Estimates from a network trained on simulations for materials that may not exist

1. Cd5MnBr12 (C2/m): ML-r2SCAN+U+rVV10 hole effective mass 3.4 mₑ
2. hafnium tellurium oxynitride glass (Hf0.73Te0.27O1.43N0.38): ML-r2SCAN+rVV10 (remark: a learned potential made the glass) elastic modulus 119 GPa
3. O-terminated diamond(111)/TiSi interface: ML-r2SCAN with HSE06 band edges (remark: this method failed a lab check) Schottky barrier Φ_n 3.29 eV
4. Rb2In(CO3)(AsO4) (P21/m): ML-r²SCAN hole effective mass 17.1 mₑ
5. Sn3Zn2Al6MnO15 (P-3): ML-r2SCAN+rVV10 predicted bandgap energy 1.84 eV
6. F-43m CuBr(111)B on R-3m GaGeTe(0001), fit 2: ML-r2SCAN+rVV10 with HSE06 band edges VBO (CuBr relative to GaGeTe) -0.20 eV
7. Os(0001) on Si-ended V3Si(111) (A15 structure): ML-r2SCAN+rVV10 (remark: this method failed a lab check) ideal work of separation 4.80 J m-2
8. Ga3Si on amorphous Al2O3: ML-r²SCAN (remark: a learned potential made the glass) work of separation with slabs frozen at the interface geometry 0.93 J m-2